These calculated values have been blurred a little, so none is exact.

Evaluating the bulk-to-site segregation energy for substitutional B on Si site 1 of plane 5, with 4 Si nearest neighbors, in sample 13 of an amorphous Ti0.50Si0.50 contact to Si with approximate r²SCAN (VASP, relaxed, k points: 4) gives -0.49 eV.
In the case of a C-for-O substitution adjacent to a Si-for-Hf substitution in ferroelectric orthorhombic hafnium oxide, the metastable E_CBM - E(+4/+3) from approximate DFT-HSE06 is about 2.68 eV.
Method: approximate DFT-HSE06; property: complex binding energy (positive if bound) for neutral pair from neutral constituents; structure: an Al-for-Si substitution adjacent to an interstitial H atom in zircon-type hafnium silicate; value: 6.60 eV.
Approximate PBE0 puts the complex binding energy (positive if bound) for O_N⁺¹ + Vac_B⁻² ⇌ (O_N-Vac_B)⁻¹ for an O-for-N substitution adjacent to a B vacancy defect in zinc-blende boron nitride at about 3.88 eV.
As for substitutional Ge on the Ga or In site at the In0.5Ga0.5P/GaAs(001) heterointerface (incorporated dose: 1.56x10^14 at/cm2), the ΔE (substituting for Ga in bulk In0.5Ga0.5P, relative to the main interface site) with approximate DFT-r2SCAN comes out at 0.1 eV.
Entry for BiTaO4(010) (Pnna)/BN(110) (F-43m): approximate r²SCAN+rVV10 with HSE06 band edges valence band discontinuity ΔEv (positive if higher in the film) = about 1.42 eV.
The metastable E_CBM - E(+1/0) obtained with approximate DFT-HSE06 for substitutional C adjacent to an interstitial F atom in silicon is about 0.33 eV.
